Estimated by a model fitted to DFT

estimated HSE06 gives an iron dopant on a hafnium site adjacent to a calcium dopant on a hafnium site in monoclinic hafnium(IV) oxide (remark: shallow levels aren't counted) an E(3−/2−) - E$_{VBM}$ of 1.8 eV.